| compound | symmetry | method | average electron effective mass [m0] |
|---|---|---|---|
| Si2TlO5 | P1, no. 1 | ML-r2SCAN+U | 1.93 |
| Ni3Sn2O7 | Cmc21 | ML-HSE06 with spin-orbit coupling where it matters, over all directions | 0.31 |
| Ba6Y2Ti4S17 | P63/mmc, no. 194 | ML-DFT-r2SCAN | 1.83 |
| gamma-Sr2GeSe4 | - | ML-r2SCAN+rVV10 | 0.51 |